Learned estimates of DFT results for known or invented materials

1. intermetallic CaZrIrSn (Pnma): ML-r2SCAN shear modulus 33.6 GPa